Neural-network predictions for real and hypothetical materials (not calculations):

| Formula | Theory | Remark | Modulus of elasticity [GPa] |
|---|---|---|---|
| amorphous Se67P24Zr9 | ML-r2SCAN | a learned potential made the glass; the modulus is about 15% above a fully relaxed glass's | 17.8 |